Task: estimate the ML-r²SCAN+rVV10 result for hexagonal nickel nitride (10-11) on monoclinic yttrium oxyorthogermanate (20-1) (remark: this method failed a lab check).
Answer: work of separation 1.60 J/m²

Q: What does ML-r²SCAN+rVV10 give for hexagonal strontium(10-10) on rhombohedral potassium oxide (0001) (remark: this method failed a lab check)?
A: The work of separation is 0.14 J/m².